Rough figures, taken from calculations and perturbed at random

Formula	Case	Functional	Remark	ε(2-/4-) − E$_v$ [eV]
monoclinic zirconia	Ca incorporated on the Zr sublattice neighboring Ca incorporated on the Zr sublattice	approximate HSE06	the host may rearrange around Ca_Zr–Ca_Zr(-2)	1.74